At the ML-r2SCAN with hybrid band edges level, Ga2AsP covered by a-Al0.8Ti0.2O1.6 (remark: a learned potential made the glass; this method failed a lab check) shows an electron tunneling barrier of 1.26 eV. At the ML-DFT-r2SCAN level, Sn2AlHf2Y2La (P-3m1, #164) shows a B0 of 73 GPa. At the ML-r2SCAN, quasi-harmonic to first order level, Sc3InGa2 (P4/mmm) shows a r²SCAN orientation-averaged coefficient of linear thermal expansion at 300 K of 13.6 10⁻⁶/K. At the ML-r2SCAN+U level, HfFe17O24 (Imm2, #44) shows a hole eff. mass of 11.4 mₑ. At the ML-DFT-r2SCAN level, Zn2PdBa (R3m, #160) shows a plasma frequency ωp of 4.87 eV. At the ML-DFT-r2SCAN level, Ir3CuIn2O11 (Cc, #9) shows a B0 of 190 GPa. According to ML-r2SCAN+rVV10, amorphous Hf55Y27Al18 oxide (remark: a learned potential made the glass) has a density of 7.44 g/cm3. According to ML-DFT-r2SCAN, a pair of Al_Mg and Mg_Al antisite defects in Al4RhMg (Cmcm, #63) (charge: 0) has a ΔE for site exchange of a nearby atom pair of 0.67 eV. According to ML-DFT-r2SCAN, La4Pd5Ni3 (P4/mmm, #123) has an estimated energy band gap of 0.00 eV. According to ML-r2SCAN+rVV10, Pca21 CoAsS(010) on F-43m ZnS(110) (remark: this method failed a lab check) has a W_sep of 0.60 J m-2. According to ML-DFT-r2SCAN, SrAlF5 (P21/c) has an ion-clamped dielectric constant of 2.07. According to ML-DFT-r2SCAN, Al0.63K0.22Ti0.15Ox glass (remark: a learned potential made the glass) has a dielectric constant κ (static) of 8.6. At the ML-r2SCAN+rVV10 with HSE06 band edges level, a substitutional La impurity at the Hg site in HgS (F-43m, #216) (at the allowed chemical potentials that minimize its formation energy) (remark: further charges may be stable) shows a defect formation energy at mid-gap of 0.64 eV. At the ML-r2SCAN with HSE06 band edges level, a Ta2Ni/ZnO(000-1) stack (remark: this method failed a lab check) shows an n-type SBH of 0.09 eV. At the ML model of the study of a defect (r2SCAN, against HSE06's band edges) level, Sr on Al's site in In3AlP4 (Pc) (remark: further charges may be stable) shows a defect formation energy E_f (EF at midgap, most favorable chemical potentials) of 2.21 eV. According to ML-r2SCAN+rVV10, Cu(001) on V2C(110) (ζ-Fe2N structure) (remark: this method failed a lab check) has a W_sep of 3.55 J m-2.